Properties predicted by machine learning.

formula  space group  method  daylight through a 10 nm film [%]
Sr2RhCo2  P2_1/m  ML-r²SCAN  30.8
Y8Sc6Cu3S18  P-3m1  ML-r²SCAN  75.3
Lu9V6C14  C2/m  ML-r²SCAN  30.2
Al3Se  R-3m  ML-r²SCAN+rVV10  13.9
Yb2MgZrMn4Pd2  Pm  ML-r²SCAN  26.3
Zn3PtFe2  P2/m  ML-r²SCAN  25.1
YMnAuIn  F-43m  ML-r²SCAN  36.8
Mn8In  I4/mmm  ML-r²SCAN  32.4
Ba2CuAl3  P63/mmc  ML-r²SCAN  24.7
La2Sc2NbSiP2  P6_3/mmc  ML-r²SCAN  30.9
Ti8AlNi4  I4/m  ML-r²SCAN  21.7
CoNi6Pt  P4/mmm  ML-r²SCAN  18.1
Ir2Ga9  Pc  ML-r²SCAN  13.8
Zr4CuAs  Im-3m  ML-r²SCAN  24.4
La12InCoSn2Ir  P1  ML-r²SCAN  23.8
Lu2PdAu4Si3  P-4m2  ML-r²SCAN  32.6